{"formula": "Fe (110) coating on HfGeO4 (112)", "xc": "ML-r²SCAN+rVV10 with HSE06 band edges", "ΦBn [eV]": 2.54}
{"formula": "Ni (111) coating on BaO (110)", "xc": "ML-r²SCAN+rVV10 with HSE06 band edges", "ΦBn [eV]": 0.81}
{"formula": "Au (111) coating on La2SiO5 (−101)", "xc": "ML-r²SCAN+rVV10 with HSE06 band edges", "ΦBn [eV]": 3.69}
{"formula": "RuAl (110) coating on YAlO3 (001)", "xc": "ML-r²SCAN+rVV10 with HSE06 band edges", "ΦBn [eV]": 3.47}
{"formula": "Cu3Au(111) on MgSiN2(100) (β-NaFeO2 structure)", "xc": "ML-r²SCAN+rVV10 with HSE06 band edges", "ΦBn [eV]": 3.42}
{"formula": "Ir (111) coating on LiTaO3 (11−20)", "xc": "ML-r²SCAN+rVV10 with HSE06 band edges", "ΦBn [eV]": 1.97}
{"formula": "W (110) coating on LiTaO3 (11−20)", "xc": "ML-r²SCAN+rVV10 with HSE06 band edges", "ΦBn [eV]": 1.25}
{"formula": "TiAl (101) coating on InTaO4 (−111)", "xc": "ML-r²SCAN+rVV10 with HSE06 band edges", "ΦBn [eV]": 1.32}
{"formula": "Pt3Sn (111) coating on BaWO4 (001)", "xc": "ML-r²SCAN+rVV10 with HSE06 band edges", "ΦBn [eV]": 2.59}
{"formula": "Cu3Au(111) on Sr-ended SrHfO3(101) (orthorhombic perovskite structure)", "xc": "ML-r²SCAN+rVV10 with HSE06 band edges", "ΦBn [eV]": 2.76}
{"formula": "Ta (110) coating on corundum-structured Ga2O3 (11−20)", "xc": "ML-r²SCAN+rVV10 with HSE06 band edges", "ΦBn [eV]": 0.28}
{"formula": "CuPd (110) coating on Y2O3 (110)", "xc": "ML-r²SCAN+rVV10 with HSE06 band edges", "ΦBn [eV]": 2.82}
{"formula": "Ag (111) coating on SnO2 (101)", "xc": "ML-r²SCAN+rVV10 with HSE06 band edges", "ΦBn [eV]": -0.10}
{"formula": "Ir (001) coating on diamond-structured C (110)", "xc": "ML-r²SCAN+rVV10 with HSE06 band edges", "ΦBn [eV]": 4.05}
{"formula": "Mo (110) coating on ScPO4 (100)", "xc": "ML-r²SCAN+rVV10 with HSE06 band edges", "ΦBn [eV]": 1.97}
{"formula": "Ag(111) on SrO-ended SrTiO3(001) (cubic perovskite structure)", "xc": "ML-r²SCAN+rVV10 with HSE06 band edges", "ΦBn [eV]": 1.64}